Values estimated by a neural network for materials that may not exist.

ML-r2SCAN+rVV10 with HSE06 band edges gives the β-Lu2Si2O7(010)/rhombohedral InF3(01-12) heterointerface a valence band offset ΔEv (positive if lower in InF3) of 3.22 eV. ML-r2SCAN+rVV10 with HSE06 band edges predicts that the tetragonal InGaP2(001) [zincblende (100)]/cubic ZrO2(110) heterointerface has a valence band offset ΔEv (positive if lower in ZrO2) of 2.97 eV. ML-r2SCAN+rVV10 with HSE06 band edges gives the cubic CdS(100)/orthorhombic K2S3(110) heterointerface a valence band offset ΔEv (positive if lower in K2S3) of -0.69 eV. ML-r2SCAN+rVV10 with HSE06 band edges predicts that the orthorhombic Na3AgO2(011)/rhombohedral RbTbS2(10-14) heterointerface (remark: 4f levels left out) has a valence band offset ΔEv (positive if lower in RbTbS2) of 0.37 eV. ML-r2SCAN+rVV10 with HSE06 band edges predicts that the half-Heusler YPtSb(110)/ferroelectric orthorhombic HfO2(100) heterointerface, lattice match 2 has a valence band offset ΔEv (positive if lower in HfO2) of 4.70 eV. ML-r2SCAN+rVV10 with HSE06 band edges predicts that R-3m B(01-12) on Fm-3m SrO(100), fit 2 has a valence band offset ΔEv (positive if lower in SrO) of 3.37 eV. ML-r2SCAN+rVV10 with HSE06 band edges gives the cubic CaO(100)/cubic RuSi(110) heterointerface a valence band offset ΔEv (positive if lower in RuSi) of -2.89 eV. ML-r2SCAN+rVV10 with HSE06 band edges predicts that the rhombohedral MgPdF6(0001)/cubic AlP(111)B heterointerface, lattice match 3 has a valence band offset ΔEv (positive if lower in AlP) of -2.92 eV. ML-r2SCAN+rVV10 with HSE06 band edges predicts that the cubic SnTe(100)/cubic TiPtGe(100) heterointerface has a valence band offset ΔEv (positive if lower in TiPtGe) of 0.51 eV. ML-r2SCAN+rVV10 with HSE06 band edges predicts that the orthorhombic CsS(011)/monoclinic V2O5(001) heterointerface has a valence band offset ΔEv (positive if lower in V2O5) of 2.05 eV. ML-r2SCAN+rVV10 with HSE06 band edges predicts that the cubic ZrOS(110)/cubic Gd2O3(110) heterointerface (remark: 4f levels left out) has a valence band offset ΔEv (positive if lower in Gd2O3) of 1.35 eV. ML-r2SCAN+rVV10 with HSE06 band edges predicts that the hexagonal SrTa4O11(10-12)/rhombohedral Sr2NBr(0001) heterointerface has a valence band offset ΔEv (positive if lower in Sr2NBr) of -2.37 eV. ML-r2SCAN+rVV10 with HSE06 band edges predicts that I-42d CuBSe2(101) on I4/mmm SrO2(001) has a valence band offset ΔEv (positive if lower in SrO2) of 1.67 eV. ML-r2SCAN+rVV10 with HSE06 band edges predicts that Fm-3m KCl(100) on Pnnm RuAs2(010) has a valence band offset ΔEv (positive if lower in RuAs2) of -2.07 eV. ML-r2SCAN+rVV10 with HSE06 band edges predicts that the rhombohedral Tl2O(0001)/rhombohedral MoS2(0001) heterointerface has a valence band offset ΔEv (positive if lower in MoS2) of 0.39 eV. ML-r2SCAN+rVV10 with HSE06 band edges predicts that the cubic TlBr(100)/ε-GaSe(0001) heterointerface has a valence band offset ΔEv (positive if lower in GaSe) of 0.38 eV. ML-r2SCAN+rVV10 with HSE06 band edges gives the cubic BAs(111)B/AlN(0001) [P6_3/mmc] heterointerface a valence band offset ΔEv (positive if lower in AlN) of 2.59 eV. ML-r2SCAN+rVV10 with HSE06 band edges gives Pnma Ca2GeO4(100) on P63/mmc Al5C3N(0001) a valence band offset ΔEv (positive if lower in Al5C3N) of -2.75 eV. ML-r2SCAN+rVV10 with HSE06 band edges gives the orthorhombic SiSe2(010)/cubic C(100) heterointerface a valence band offset ΔEv (positive if lower in C) of -0.18 eV. ML-r2SCAN+rVV10 with HSE06 band edges predicts that the cubic Si(110)/cubic CrN(100) heterointerface has a valence band offset ΔEv (positive if lower in CrN) of 0.58 eV. ML-r2SCAN+rVV10 with HSE06 band edges predicts that the monoclinic InGa3N4(010) [wurtzite (11-20)]/rhombohedral BaTiO3(11-20) heterointerface has a valence band offset ΔEv (positive if lower in BaTiO3) of 2.04 eV. ML-r2SCAN+rVV10 with HSE06 band edges predicts that Pmc21 ScAlN2(010) [wurtzite (10-10)] on Fm-3m CaTe(100) has a valence band offset ΔEv (positive if lower in CaTe) of -1.04 eV. ML-r2SCAN+rVV10 with HSE06 band edges predicts that the trigonal BeF2(10-10)/hexagonal WSe2(0001) heterointerface has a valence band offset ΔEv (positive if lower in WSe2) of -6.84 eV. ML-r2SCAN+rVV10 with HSE06 band edges predicts that I4/mmm Ba2HfS4(110) on P63/mmc CaIn2P2(0001) has a valence band offset ΔEv (positive if lower in CaIn2P2) of -1.70 eV. ML-r2SCAN+rVV10 with HSE06 band edges predicts that the β-YSF(0001)/PbBaO3(100) [Pm-3m] heterointerface has a valence band offset ΔEv (positive if lower in PbBaO3) of 0.66 eV. ML-r2SCAN+rVV10 with HSE06 band edges gives the monoclinic B4C(010)/defect chalcopyrite ZnAl2Te4(100) heterointerface a valence band offset ΔEv (positive if lower in ZnAl2Te4) of -0.97 eV. ML-r2SCAN+rVV10 with HSE06 band edges predicts that Fm-3m PbS(100) on R-3m B6As(10-11) has a valence band offset ΔEv (positive if lower in B6As) of 1.45 eV. ML-r2SCAN+rVV10 with HSE06 band edges gives the cubic NaBr(100)/rhombohedral LiNbO3(11-20) heterointerface a valence band offset ΔEv (positive if lower in LiNbO3) of 1.31 eV. ML-r2SCAN+rVV10 with HSE06 band edges gives the orthorhombic Te2SO7(010)/cubic PbSe(111) heterointerface a valence band offset ΔEv (positive if lower in PbSe) of -4.58 eV. ML-r2SCAN+rVV10 with HSE06 band edges gives R-3m CdCN2(11-20) on F-43m AlAs(110) a valence band offset ΔEv (positive if lower in AlAs) of -1.29 eV. ML-r2SCAN+rVV10 with HSE06 band edges predicts that the antifluorite K2Te(111)/monoclinic BiVO4(010) heterointerface has a valence band offset ΔEv (positive if lower in BiVO4) of 2.16 eV. ML-r2SCAN+rVV10 with HSE06 band edges predicts that the tetragonal GeO2(110)/InSe(0001) [P-6m2] heterointerface has a valence band offset ΔEv (positive if lower in InSe) of -3.52 eV.